Machine-learning estimates, not calculations

We ran ML-estimated HSE06 on the Hf monovacancy next to one Ba atom in place of a host Hf atom in monoclinic HfO2 (remark: shallow levels aren't counted) and found that its energy of the 0/-2 transition below the conduction band bottom is 3.9 eV.